Estimates, from a fitted model

For each compound: ML-estimated volume per atom V₀ [Å³/atom]; ML-estimated Debye temperature [K]; ML-estimated heat conductivity [W/(m K)]
H₂₆PC₁₉O 9.03 278 2.87
Dy₁.₉₄Ho₀.₀₆InAu₂ 22.8 198 11.8
GaH₄C₆FO 11.33 255 2.04
N2H8CuSb4O5 12.09 277 1.60
Ir₂PTl 17.52 196 14.0
Na3Rb3La2F12 17.41 284 1.08
Ba₃NdS₆Rh 25.4 256 0.88
ErCu₃Se₂S₈Cl 21.4 256 1.22
CaFe₂S₀.₈₅Se₂.₁₅ 21.3 236 1.79
Na3TiO4F3 12.49 419 1.81
ZnY₂As₂H₂O₁₀ [P2₁/c, monoclinic] 11.67 446 2.19
Mg₃As₄O₆F₆ 13.68 377 2.63
Cs₄Cd₃GeI₃Br₉ 37.5 129 0.277
ScCo2Zn 13.77 404 34.0
NaC₂Cl₂O 18.66 215 1.38
La₂PbS₅ 24.0 252 1.13